Machine-learning estimates, not calculations

ML-predicted r²SCAN+rVV10 predicts that the Ni3Si(100)/SrMoO4(001) interface (remark: this method failed a lab check: work of separation) has an ideal work of separation (W_sep) of 1.22 J m⁻².
ML-predicted r²SCAN+rVV10 predicts that P63/mcm Zr5Al3C(10-10) on Pm-3m KMgH3(100) (remark: this method failed a lab check: work of separation) has an ideal work of separation (W_sep) of 0.66 J m⁻².
ML-predicted r²SCAN+rVV10 predicts that Sb(0001) on InTaO4(010) (wolframite structure) (remark: this method failed a lab check: a work of adhesion's change between two substrates) has a separation work of 0.47 J m⁻².
ML-predicted r²SCAN+rVV10 predicts that the ZrMo2(110)/Sr2GeSe4(010) interface (remark: this method failed a lab check: work of separation) has an ideal work of separation (W_sep) of 1.99 J m⁻².
ML-predicted r²SCAN+rVV10 gives the Na(110)–Si3N4(10−10) (β-silicon nitride type) interface (remark: this method failed its lab check) a separation work of 1.21 J m⁻².
ML-predicted r²SCAN+rVV10 predicts that C2/c YNbO4(010) on P21/m Zn3Mo2O9(001) has an ideal work of separation (W_sep) of 1.06 J m⁻².
ML-predicted r²SCAN+rVV10 gives I4/mcm Mo5Ge3(110) on Pm-3m YbPd(111) an ideal work of separation (W_sep) of 3.14 J m⁻².
ML-predicted r²SCAN+rVV10 predicts that the WN(10-10)/Ba5Ta4O15(0001) interface (remark: this method failed a lab check: work of separation) has an ideal work of separation (W_sep) of 0.56 J m⁻².
ML-predicted r²SCAN+rVV10 predicts that the Sc(0001)–spinel-type ZnGa2O4(001) interface (remark: this method failed a lab check: a work of adhesion's change between two substrates) has a separation work of 3.22 J m⁻².
ML-predicted r²SCAN+rVV10 predicts that the rhombohedral LaAlO3(10-14)/HoN(100) interface has an ideal work of separation (W_sep) of 1.11 J m⁻².
ML-predicted r²SCAN+rVV10 gives the WSe2(0001)/Cs2HgO2(001) interface an ideal work of separation (W_sep) of 0.26 J m⁻².
ML-predicted r²SCAN+rVV10 predicts that Pm-3m TlCl(110) on P-3m1 Ag2BaS2(0001) has an ideal work of separation (W_sep) of 0.6 J m⁻².
ML-predicted r²SCAN+rVV10 predicts that the MoB(001)/cubic GeTe(110) interface (remark: this method failed a lab check: work of separation) has an ideal work of separation (W_sep) of 1.63 J m⁻².
ML-predicted r²SCAN+rVV10 gives the Mo(110)–monazite-type LaPO4(010) interface (remark: this method failed a lab check: a work of adhesion's change between two substrates) a separation work of 1.02 J m⁻².
ML-predicted r²SCAN+rVV10 gives I4/m Ti4O5(001) on P63/mmc Zn(0001) an ideal work of separation (W_sep) of 1.33 J m⁻².
ML-predicted r²SCAN+rVV10 gives the Cd(0001)/BaZnF4(110) interface (remark: this method failed a lab check: work of separation) an ideal work of separation (W_sep) of 0.36 J m⁻².
ML-predicted r²SCAN+rVV10 predicts that the TaS3(10-1)/Zr(10-10) interface has an ideal work of separation (W_sep) of 3.76 J m⁻².
ML-predicted r²SCAN+rVV10 gives the SrNbO3(101)/GaAs(100) interface (remark: this method failed a lab check: work of separation) an ideal work of separation (W_sep) of 1.6 J m⁻².
ML-predicted r²SCAN+rVV10 gives the RuO2(110)/BaAgP(10-10) interface (remark: this method failed a lab check: work of separation) an ideal work of separation (W_sep) of 1.21 J m⁻².
ML-predicted r²SCAN+rVV10 gives the HgPo(100)/Ba2ZrO4(001) interface (remark: this method failed a lab check: work of separation) an ideal work of separation (W_sep) of 0.62 J m⁻².
ML-predicted r²SCAN+rVV10 predicts that the PtIn2(110)/Nb3Pt(110) interface has an ideal work of separation (W_sep) of 3.2 J m⁻².
ML-predicted r²SCAN+rVV10 gives the NiAl(110)/Co2Si(101) interface an ideal work of separation (W_sep) of 4.22 J m⁻².
ML-predicted r²SCAN+rVV10 predicts that the BaZrN2(001)/Al4C3(0001) interface has an ideal work of separation (W_sep) of 0.98 J m⁻².
ML-predicted r²SCAN+rVV10 predicts that V(110) on Si3N4(10−10) (β-silicon nitride structure) (remark: this method failed its lab check) has a separation work of 3.71 J m⁻².